Task: estimate the ML-r2SCAN result for orthorhombic Pd₃Ta₂Se₈ in Pbam (temp. 300 K).
Answer: frequency at which the normalised accumulated lattice thermal conductivity reaches 90% 87 cm-1

Task: estimate the ML-r2SCAN result for monoclinic Dy₃P in P2₁/m.
Answer: interband part of Im ε(ω) at a photon energy of 0.75 eV 33

Q: What does ML-r2SCAN give for NbZrNi2Al4 in Amm2?
A: The negative ratio of transverse to axial strain is 0.25.

Task: estimate the ML-r2SCAN result for orthorhombic Al₄SnIrY₂ in Amm2.
Answer: hyperbolic bandwidth 0.00 eV

Task: estimate the ML-r2SCAN+rVV10 with HSE06 band edges result for the rock-salt NbN(100)/monoclinic InTaO₄(010) contact (remark: this method failed a lab check).
Answer: p-type barrier height 4.3 eV

Q: What does ML-r2SCAN give for GaSn7P4Rh4 in Immm?
A: The Pugh's ratio B/G is 2.4.

Task: estimate the ML-r2SCAN+rVV10 result for orthorhombic Cd₉Y₄Sb₁₃P₂ in Pnna.
Answer: atomisation energy per atom including spin-orbit effects 3.0 eV atom⁻¹

Task: estimate the ML-r2SCAN result for Ti3MoZn in I4mm.
Answer: interband part of Im ε(ω) at a photon energy of 0.75 eV 47

Q: What does ML-r2SCAN give for Ti12CoAl3 in P4/mmm?
A: The density of states at the Fermi level is 1.0 per eV per atom.

Q: What does ML-r2SCAN+rVV10 give for BaSrNb2P2S12 in Cc (at 300 K)?
A: The thermal diffusivity due to phonons is 0.34 mm²/s.

Task: estimate the ML-r2SCAN result for tetragonal Au₅Cu₄Ta in P4/mmm.
Answer: density of states at the Fermi level with spin-orbit coupling 0.38 per eV per atom

Task: estimate the ML-r2SCAN result for hexagonal RhCoMg₄ in P6₂22.
Answer: ρλ along the worst axis 36 ×10⁻¹⁶ Ω m²

Q: What does ML-r2SCAN shifted to the HSE06 gap give for orthorhombic ZnTl₆Be₃S₁₃ in Pmma?
A: The predicted optical absorption onset relative to Eg is 0.26 eV.

Task: estimate the ML-r2SCAN result for triclinic PtSn₃Ni₃Fe₂Ca in P-1.
Answer: interband part of Im ε(ω) at a photon energy of 1 eV 33

Q: What does ML-r2SCAN+rVV10 give for the (116) facet of tetragonal In₂AgPS₂ in I-4m2?
A: The predicted band gap energy at the crystal face is 0.6 eV.

Task: estimate the ML-r2SCAN+rVV10 result for tetragonal Bi₂Sr₂Ba₂Te in I4/mmm.
Answer: linear pressure coefficient of Eg -49 meV/GPa